Working with the Ti-Au compound Ti2Au? Remember its ML-estimated formation enthalpy is -0.40 eV/at..

Properties of rhenium iridium oxide (Re3IrO7) [Cmcm, no. 63]
ML-estimated band gap: 1.14 eV

In addition, the ML-estimated thermal conductivity of AgPSe2 is 0.73 W/(m K).

Does anyone have the ML-estimated thermal conductivity of NiSi0.3Sn0.7N2Sm0.02O0.03 handy?
It's 0.418 W/(cm K).